Properties predicted by machine learning for known or invented materials

Task: estimate the ML-DFT (r2SCAN) result for amorphous Ta-Te-Ti-Y-O (cation ratio Ta:Te:Ti:Y = 44:25:18:13) (remark: a learned potential made the glass).
Answer: estimated band gap (tail states included) 3.03 eV

Q: What does ML-r²SCAN+D3 give for amorphous germanium-silicon-selenium (23 at.% Ge, 9 at.% Si and 68 at.% Se) (remark: a learned potential made the glass)?
A: The estimated Eg excluding tail states is 1.79 eV.

Q: What does ML-hybrid DFT (HSE06) give for amorphous Al-Ge-Ta-O (cation ratio Al:Ge:Ta = 51:25:24) (remark: a learned potential made the glass)?
A: The estimated band gap (tail states included) is 4.98 eV.

Q: What does ML-hybrid DFT (HSE06) give for amorphous Al-Mg-Si-Ti-O (cation ratio Al:Mg:Si:Ti = 40:29:20:11) (remark: a learned potential made the glass)?
A: The estimated band gap (tail states included) is 4.66 eV.

Q: What does ML-r²SCAN+D3 give for amorphous gallium-antimony-sulfur (34 at.% Ga, 31 at.% Sb and 35 at.% S) (remark: a learned potential made the glass)?
A: The estimated Eg excluding tail states is 1.47 eV.

Q: What does ML-DFT (r2SCAN) give for amorphous Co50La45Ta5 oxide (remark: a learned potential made the glass)?
A: The estimated band gap (tail states included) is 3.10 eV.

Task: estimate the ML-DFT (r2SCAN) result for amorphous Al58Sc42 oxide (remark: a learned potential made the glass).
Answer: estimated band gap (tail states included) 4.13 eV

Q: What does ML-r²SCAN+D3 give for amorphous germanium-silicon-tellurium-selenium (26 at.% Ge, 13 at.% Si, 26 at.% Te and 35 at.% Se) (remark: a learned potential made the glass)?
A: The estimated Eg excluding tail states is 1.36 eV.

Q: What does ML-r²SCAN+D3 give for amorphous germanium-arsenic-tellurium-sulfur (4 at.% Ge, 53 at.% As, 39 at.% Te and 4 at.% S) (remark: a learned potential made the glass)?
A: The estimated Eg excluding tail states is 1.11 eV.

Task: estimate the ML-DFT (r2SCAN) result for amorphous As64Al32Ti4 oxynitride with 23% N (remark: a learned potential made the glass).
Answer: estimated band gap (tail states included) 2.51 eV

Task: estimate the ML-DFT (r2SCAN) result for amorphous La24.3Te16.2O40.4N19 (remark: a learned potential made the glass).
Answer: estimated band gap (tail states included) 2.29 eV

Q: What does ML-hybrid DFT (HSE06) give for amorphous Mg/Ti/Al-doped SiO2 (8 cation % Mg, 5 cation % Ti and 5 cation % Al) (remark: a learned potential made the glass)?
A: The estimated band gap (tail states included) is 4.78 eV.

Q: What does ML-r²SCAN+D3 give for amorphous germanium-silicon-sulfur (37 at.% Ge, 20 at.% Si and 43 at.% S) (remark: a learned potential made the glass)?
A: The estimated Eg excluding tail states is 1.61 eV.

Q: What does ML-DFT (r2SCAN) give for amorphous Si30.6Mg9.1O40.4N19.9 (remark: a learned potential made the glass)?
A: The estimated band gap (tail states included) is 3.49 eV.

Task: estimate the ML-hybrid DFT (HSE06) result for amorphous Si63Y35La2 oxynitride with 17% N (remark: a learned potential made the glass).
Answer: estimated band gap (tail states included) 4.80 eV

Q: What does ML-r²SCAN+D3 give for amorphous arsenic-selenium-sulfur (35 at.% As, 55 at.% Se and 10 at.% S) (remark: a learned potential made the glass)?
A: The estimated Eg excluding tail states is 1.75 eV.

Task: estimate the ML-hybrid DFT (HSE06) result for amorphous Si92Ag8 oxide (remark: a learned potential made the glass).
Answer: estimated band gap (tail states included) 5.65 eV

Q: What does ML-r²SCAN+D3 give for amorphous gallium-arsenic-tellurium-selenium (7 at.% Ga, 11 at.% As, 36 at.% Te and 46 at.% Se) (remark: a learned potential made the glass)?
A: The estimated Eg excluding tail states is 1.11 eV.

Task: estimate the ML-r²SCAN+D3 result for amorphous germanium-arsenic-tellurium-selenium (8 at.% Ge, 15 at.% As, 68 at.% Te and 9 at.% Se) (remark: a learned potential made the glass).
Answer: estimated Eg excluding tail states 1.00 eV

Q: What does ML-DFT (r2SCAN) give for amorphous Si33.4Sc2.9O49.1N14.7 (remark: a learned potential made the glass)?
A: The estimated band gap (tail states included) is 3.43 eV.

Task: estimate the ML-DFT (r2SCAN) result for amorphous Si18.7Mg12Y7.1Ti3.7O40.3N18.1 (remark: a learned potential made the glass).
Answer: estimated band gap (tail states included) 2.52 eV

Q: What does ML-hybrid DFT (HSE06) give for amorphous Al-La-Si-Sc-O (cation ratio Al:La:Si:Sc = 47:25:21:7) (remark: a learned potential made the glass)?
A: The estimated band gap (tail states included) is 5.51 eV.

Task: estimate the ML-DFT (r2SCAN) result for amorphous Si31.1Al5.5O49.5N14 (remark: a learned potential made the glass).
Answer: estimated band gap (tail states included) 4.05 eV

Q: What does ML-DFT (r2SCAN) give for amorphous La61Si39 oxide (remark: a learned potential made the glass)?
A: The estimated band gap (tail states included) is 4.41 eV.

Task: estimate the ML-hybrid DFT (HSE06) result for amorphous Si35.8Al1.5O40.8N22 (remark: a learned potential made the glass).
Answer: estimated band gap (tail states included) 4.69 eV

Task: estimate the ML-hybrid DFT (HSE06) result for amorphous Si27.4La10.7O43.9N18 (remark: a learned potential made the glass).
Answer: estimated band gap (tail states included) 4.47 eV

Q: What does ML-hybrid DFT (HSE06) give for amorphous Si-La-O (cation ratio Si:La = 61:39) (remark: a learned potential made the glass)?
A: The estimated band gap (tail states included) is 5.80 eV.

Q: What does ML-hybrid DFT (HSE06) give for amorphous Si-Sr-Ti-O (cation ratio Si:Sr:Ti = 68:30:2) (remark: a learned potential made the glass)?
A: The estimated band gap (tail states included) is 5.03 eV.

Task: estimate the ML-hybrid DFT (HSE06) result for amorphous La52Sb25Al23 oxide (remark: a learned potential made the glass).
Answer: estimated band gap (tail states included) 4.69 eV

Q: What does ML-hybrid DFT (HSE06) give for amorphous Sb11As14Ge64Se11 (remark: a learned potential made the glass)?
A: The estimated Eg excluding tail states is 1.44 eV.

Q: What does ML-r²SCAN+D3 give for amorphous antimony-selenium-sulfur (27 at.% Sb, 16 at.% Se and 57 at.% S) (remark: a learned potential made the glass)?
A: The estimated Eg excluding tail states is 1.26 eV.

Task: estimate the ML-hybrid DFT (HSE06) result for amorphous gallium-germanium-antimony-selenium (9 at.% Ga, 20 at.% Ge, 21 at.% Sb and 50 at.% Se) (remark: a learned potential made the glass).
Answer: estimated Eg excluding tail states 1.75 eV